Estimated by a model fitted to DFT

[ML-predicted r2SCAN+rVV10] P-4m2 InGaAs2(100) [zincblende (110)] on Fm-3m SrCl2(111): work of separation per unit area = 0.33 J m⁻²
[ML-predicted r2SCAN+rVV10] orthorhombic Ti₂Se(010)/hexagonal YSi₂(11-20): work of separation per unit area = 2.26 J m⁻²
[ML-predicted r2SCAN+rVV10] tetragonal Ba₂PbO₄(112)/orthorhombic K₂S₃(110): work of separation per unit area = 0.68 J m⁻²
[ML-predicted r2SCAN+rVV10] hexagonal Zn(10-10)/tetragonal RuO₂(101): work of separation per unit area = 1.57 J m⁻²
[ML-predicted r2SCAN+rVV10] P63/mmc Dy(0001) on Pm-3m PdCu3(100): work of separation per unit area = 3.59 J m⁻²
[ML-predicted r2SCAN+rVV10] cubic YbPd(110)/tetragonal CuGaSe₂(110) (remark: this method failed a lab check: work of separation): work of separation per unit area = 1.62 J m⁻²
[ML-predicted r2SCAN+rVV10] P63/mmc Pt2Si3(0001) on P6/mmm YCu5(10-10): work of separation per unit area = 3.14 J m⁻²
[ML-predicted r2SCAN+rVV10] Pm-3m TiIr3(110) on F-43m GaAs(100) (remark: this method failed a lab check: work of separation): work of separation per unit area = 3.21 J m⁻²
[ML-predicted r2SCAN+rVV10] orthorhombic SrBi₂Ta₂O₉(100)/orthorhombic Bi₂SiO₅(100): work of separation per unit area = 2.79 J m⁻²
[ML-predicted r2SCAN+rVV10] hexagonal TiB₂(0001)/cubic PrH₂(110): work of separation per unit area = 2.78 J m⁻²
[ML-predicted r2SCAN+rVV10] hexagonal Ru(0001)/orthorhombic Co₂Si(001): work of separation per unit area = 4.8 J m⁻²
[ML-predicted r2SCAN+rVV10] Pm-3m MgAu(110) on Pnma BaCu2Se2(100) (remark: this method failed a lab check: work of separation): work of separation per unit area = 1.52 J m⁻²